Approximate values from a learned model for materials that may not exist (not calculations)

ML-r2SCAN+rVV10 with HSE06 band edges run on RuP₂ (101) grown on InP (110), coincidence cell 3 finished: band offset VBM(RuP₂) − VBM(InP) = 0.41 eV
ML-r2SCAN+rVV10 with HSE06 band edges run on KTbS₂ (0001) grown on InGaP₂ (100) [zincblende (110)] (remark: 4f levels left out) finished: band offset VBM(KTbS₂) − VBM(InGaP₂) = 1.12 eV
ML-r2SCAN+rVV10 with HSE06 band edges run on MgCl₂ (0001) grown on TiPtGe (100) finished: band offset VBM(MgCl₂) − VBM(TiPtGe) = -4.81 eV
ML-r2SCAN+rVV10 with HSE06 band edges run on TiO₂ (112) (I4₁/amd) grown on TiO₂ (100) (P4₂/mnm) finished: band offset VBM(film) − VBM(substrate) = -0.33 eV
ML-r2SCAN+rVV10 with HSE06 band edges run on K₂SiF₆ (111) grown on PrAlO₃ (101̄4) (remark: 4f levels left out) finished: band offset VBM(K₂SiF₆) − VBM(PrAlO₃) = -3.39 eV
ML-r2SCAN+rVV10 with HSE06 band edges run on P-3m1 PtS2(0001) on Fd-3m Si(100) finished: band offset VBM(PtS₂) − VBM(Si) = 0.16 eV
ML-r2SCAN+rVV10 with HSE06 band edges run on R-3m RbSmS2(0001) on R3m InGaZnO4(11-20) (remark: 4f levels left out) finished: band offset VBM(RbSmS₂) − VBM(InGaZnO₄) = 2.57 eV
ML-r2SCAN+rVV10 with HSE06 band edges run on MgAl₂Se₄ (0001) grown on ThO₂ (111) finished: band offset VBM(MgAl₂Se₄) − VBM(ThO₂) = 1.34 eV
ML-r2SCAN+rVV10 with HSE06 band edges run on GdGaO₃ (110) grown on SnO₂ (100) (remark: 4f levels left out) finished: band offset VBM(GdGaO₃) − VBM(SnO₂) = 0.16 eV
ML-r2SCAN+rVV10 with HSE06 band edges run on Pm-3m SrTiO3(100) on Cmcm SnSe(010), fit 2 finished: band offset VBM(SrTiO₃) − VBM(SnSe) = -2.54 eV
ML-r2SCAN+rVV10 with HSE06 band edges run on Sr₂ZnN₂ (001) grown on cubic C (111) finished: band offset VBM(Sr₂ZnN₂) − VBM(C) = 1.68 eV
ML-r2SCAN+rVV10 with HSE06 band edges run on Sc₂Te₃ (001) grown on trigonal Si₃N₄ (101̄0) finished: band offset VBM(Sc₂Te₃) − VBM(Si₃N₄) = 2.05 eV
ML-r2SCAN+rVV10 with HSE06 band edges run on Ga₂Te₅ (100) grown on trigonal SiO₂ (011̄1), coincidence cell 2 finished: band offset VBM(Ga₂Te₅) − VBM(SiO₂) = 3.49 eV
ML-r2SCAN+rVV10 with HSE06 band edges run on MoSe₂ (0001) grown on rhombohedral Ga₂O₃ (101̄1) finished: band offset VBM(MoSe₂) − VBM(Ga₂O₃) = 3.32 eV
ML-r2SCAN+rVV10 with HSE06 band edges run on C2221 Y3TaO7(010) on Fd-3m Si(111), fit 4 finished: band offset VBM(Y₃TaO₇) − VBM(Si) = -2.81 eV
ML-r2SCAN+rVV10 with HSE06 band edges run on P-3m1 TiS2(0001) on Fm-3m TmN(100) (remark: 4f levels left out) finished: band offset VBM(TiS₂) − VBM(TmN) = -0.05 eV